Estimates for ideal, clean interfaces

formula & functional & remark & result \\
\hline
BaMoO3(110) (Pm-3m) with a ScAl3(111) (Pm-3m) overlayer & estimated r2SCAN+rVV10 & - & separation work 1.79 J/m2 \\
La2O2Se(01-11) (P-3m1) with a LaPd3(110) (Pm-3m) overlayer & estimated r2SCAN+rVV10 & this method failed a lab check: work of separation & separation work 1.39 J/m2 \\
KSmS2(0001) (R-3m) with a CuGaO2(01-12) (R-3m) overlayer & estimated r2SCAN+rVV10 & - & separation work 0.28 J/m2 \\
BAs(110) (F-43m) with a ZrGe2(021) (Cmcm) overlayer & estimated r2SCAN+rVV10 & this method failed a lab check: work of separation & separation work 1.36 J/m2 \\
Sr2NI(0001) (R-3m) with an YGe(010) (Cmcm) overlayer & estimated r2SCAN+rVV10 & this method failed a lab check: work of separation & separation work 0.43 J/m2 \\
SrPd2(111) (Fd-3m) with a ScRh3(100) (Pm-3m) overlayer & estimated r2SCAN+rVV10 & - & separation work 2.62 J/m2 \\
Pnma Ir2Si(001) on P63/mmc Pt2Si3(0001) & estimated r2SCAN+rVV10 & - & separation work 3.51 J/m2 \\
ZnRh2O4(110) (Fd-3m) with a C(111) (Fd-3m) overlayer & estimated r2SCAN+rVV10 & - & separation work 1.34 J/m2 \\
Mg(0001) (P63/mmc) with a Nb4O5(100) (P42/nmc) overlayer & estimated r2SCAN+rVV10 & - & separation work 2.06 J/m2 \\
SrTa2O6(100) (Pnma) with a TiH2(112) (I4/mmm) overlayer & estimated r2SCAN+rVV10 & this method failed a lab check: work of separation & separation work 1.45 J/m2 \\
R-3m RbYS2(0001) on Pmmm KAuO2(001) & estimated r2SCAN+rVV10 & - & separation work 0.02 J/m2 \\
CoSn(0001) (P6/mmm) with a ScRh3(111) (Pm-3m) overlayer & estimated r2SCAN+rVV10 & - & separation work 4.37 J/m2 \\
P4/mmm TaRu(111) on Pm-3m Ti3InN(100) & estimated r2SCAN+rVV10 & - & separation work 4.1 J/m2 \\
SrSn(001) (Cmcm) with a Tb(0001) (P63/mmc) overlayer & estimated r2SCAN+rVV10 & - & separation work 1.6 J/m2 \\
HfZrO4(001) (P-1) [baddeleyite (001)] with a SrCO3(101) (Pnma) overlayer & estimated r2SCAN+rVV10 & - & separation work 1.04 J/m2 \\
NbRh3(111) (Pm-3m) with a Ta2N(10-10) (P-31m) overlayer & estimated r2SCAN+rVV10 & - & separation work 4.69 J/m2 \\
NiSb(10-11) (P63/mmc) with a ZrAl3(001) (I4/mmm) overlayer & estimated r2SCAN+rVV10 & - & separation work 3.35 J/m2 \\
Cu(111)/KTaO3(110) & estimated r2SCAN+rVV10 & this method failed a lab check: a work of adhesion's change between two substrates & ideal work of separation (W_sep) 0.87 J/m2 \\
Pm-3m HfRu(100) on F-43m AlSb(110) & estimated r2SCAN+rVV10 & this method failed a lab check: work of separation & separation work 3.4 J/m2 \\
Cr(110) (Im-3m) with a ScB12(110) (Fm-3m) overlayer & estimated r2SCAN+rVV10 & - & separation work 5.41 J/m2 \\
Fd-3m LiZn(110) on R-3m B6As(10-11) & estimated r2SCAN+rVV10 & this method failed a lab check: work of separation & separation work 2.27 J/m2 \\
Ga(010)/VB(101) & estimated r2SCAN+rVV10 & this method has passed no lab check, and failed one on pairs that react & ideal work of separation (W_sep) 2.89 J/m2 \\
CuInS2(101) (I-42d) with a Pt(110) (Fm-3m) overlayer & estimated r2SCAN+rVV10 & this method failed a lab check: work of separation & separation work 2.25 J/m2 \\
P-3m1 Mg3Nb6O11(11-20) on Fm-3m SrO(100) & estimated r2SCAN+rVV10 & - & separation work 1.24 J/m2 \\
P6/mmm YCo5(11-21) on P6/mmm FeSn(0001) & estimated r2SCAN+rVV10 & - & separation work 3.36 J/m2 \\
Ccce AuSn4(110) on Immm V3B4(110) & estimated r2SCAN+rVV10 & - & separation work 2.4 J/m2 \\
Cs(110) (Im-3m) with a LaCu2(0001) (P6/mmm) overlayer & estimated r2SCAN+rVV10 & - & separation work 0.88 J/m2 \\
MnF2(101) (P42/mnm) with a 4H SiC(10-10) overlayer & estimated r2SCAN+rVV10 & - & separation work 1.98 J/m2 \\
InGaSb2(100) (P-4m2) [zincblende (110)] with an Ag2F(01-11) (P-3m1) overlayer & estimated r2SCAN+rVV10 & this method failed a lab check: work of separation & separation work 1.24 J/m2 \\
MoN(10-10) (P63mc) with a Pt(110) (Fm-3m) overlayer & estimated r2SCAN+rVV10 & - & separation work 3.81 J/m2 \\
Mo(110) (Im-3m) with a Nb5Ge3(211) (I4/mcm) overlayer & estimated r2SCAN+rVV10 & - & separation work 4.36 J/m2 \\
Mg3NF3(100) (Pm-3m) with a Zr2Si(001) (I4/mcm) overlayer & estimated r2SCAN+rVV10 & this method failed a lab check: work of separation & separation work 1.68 J/m2 \\